Task: estimate the ML-HSE result for the (1 0 2) face of Os1 P4 Si2 in P4/mmm, no. 123 (from the bulk band edges).
Answer: ionisation energy 5.52 eV

Task: estimate the ML-r²SCAN+U result for the (001) surface of Zn3WO5 in Pmc21 (from the bulk band edges).
Answer: ionisation energy 5.23 eV

Q: What does ML-HSE give for the (0 3 1) face of Ba1 O3 U1 in Imma, no. 74 (from the bulk band edges)?
A: The ionisation energy is 3.74 eV.

Q: What does ML-r²SCAN give for the (1 0 0) face of Ba1 Ho2 S4 in Pnma, no. 62 (from the bulk band edges) (remark: 4f levels left out)?
A: The ionisation energy is 4.48 eV.

Q: What does ML-HSE give for the (112) surface of Dy(SeO3)Br in Pnma (from the bulk band edges) (remark: 4f levels left out)?
A: The ionisation energy is 8.03 eV.

Task: estimate the ML-r²SCAN+rVV10 result for the (1 0 0) face of Ca1 S3 Te1 Y2 in Fm$\bar{3}$m, no. 225 (from the bulk band edges).
Answer: ionisation energy 5.38 eV

Task: estimate the ML-HSE result for the (0 1 0) face of Al2 Bi1 O8 Sb1 in Cmmm, no. 65 (from the bulk band edges).
Answer: ionisation energy 9.04 eV

Q: What does ML-r²SCAN+rVV10 give for the (10$\bar{1}$1) face of Ag1 As1 Ba1 in P6$_{3}$/mmc, no. 194 (from the bulk band edges)?
A: The ionisation energy is 2.27 eV.

Q: What does ML-r²SCAN+U give for the (1 1 $\bar{1}$) face of Al1 Ba1 F6 in C2/m, no. 12 (from the bulk band edges)?
A: The ionisation energy is 9.01 eV.

Q: What does ML-HSE give for the (010) surface of RaBe(PO4)F in Cc (from the bulk band edges)?
A: The ionisation energy is 8.28 eV.

Q: What does ML-r²SCAN+U give for the (1 1 1) face of Ca1 Ni1 Np1 O6 in C2/c, no. 15 (from the bulk band edges)?
A: The ionisation energy is 6.67 eV.

Task: estimate the ML-r²SCAN+U result for the (0 1 1) face of Cr3 O12 Pb4 Sr2 in P2$_{1}$/c, no. 14 (from the bulk band edges).
Answer: ionisation energy 4.34 eV

Task: estimate the ML-HSE result for the (0001) face of O8 Pb1 Rb2 V2 in R$\bar{3}$m, no. 166 (from the bulk band edges).
Answer: ionisation energy 6.25 eV

Task: estimate the ML-r²SCAN result for the (1 1 1) face of B17 Ba2 C1 Na1 in Cm, no. 8 (from the bulk band edges).
Answer: ionisation energy 4.17 eV

Task: estimate the ML-r²SCAN result for the (10$\bar{1}$0) face of Dy1 Ga1 O3 in P6$_{3}$cm, no. 185 (from the bulk band edges) (remark: 4f levels left out).
Answer: ionisation energy 5.89 eV

Q: What does ML-r²SCAN give for the (100) surface of Al2SiO4F2 in Pnma (from the bulk band edges)?
A: The ionisation energy is 10.54 eV.

Task: estimate the ML-r²SCAN result for the (010) surface of LiPaSiSeS4 in Pmc21 (from the bulk band edges).
Answer: ionisation energy 6.25 eV

Task: estimate the ML-HSE result for the (1 0 0) face of Er1 F1 H2 O2 in P2$_{1}$/m, no. 11 (from the bulk band edges) (remark: 4f levels left out).
Answer: ionisation energy 7.45 eV

Q: What does ML-r²SCAN give for the (001) surface of AgCuF4 in P21/c (from the bulk band edges)?
A: The ionisation energy is 7.56 eV.

Task: estimate the ML-r²SCAN result for the (1 0 0) face of Cu1 La3 O2 Se3 in Pnma, no. 62 (from the bulk band edges).
Answer: ionisation energy 4.52 eV

Task: estimate the ML-r²SCAN result for the (20$\bar{2}$1) face of Bi2 Ca3 in P$\bar{3}$m1, no. 164 (from the bulk band edges).
Answer: ionisation energy 3.20 eV

Task: estimate the ML-HSE result for the (11$\bar{2}$0) face of Ba4 Ca1 Mn2 Mo1 O12 in R3m, no. 160 (from the bulk band edges).
Answer: ionisation energy 6.47 eV

Task: estimate the ML-r²SCAN result for the (10$\bar{1}$0) face of Cu1 Na1 S7 Si3 in P3$_{1}$, no. 144 (from the bulk band edges).
Answer: ionisation energy 5.61 eV

Q: What does ML-r²SCAN+U give for the (0 0 1) face of Er1 Nb1 O4 in C2/m, no. 12 (from the bulk band edges) (remark: 4f levels left out)?
A: The ionisation energy is 7.27 eV.